Machine-learning estimates, not calculations

Crystal; Case; Functional; Binding energy for E_F pinned at the conduction band's bottom [eV]
Hf0.5Zr0.5O2 in hafnia's polar orthorhombic form, with Hf and Zr in alternate (001) planes; W replacing a Hf atom beside a Cd atom occupying a Zr site; ML-HSE06; -0.84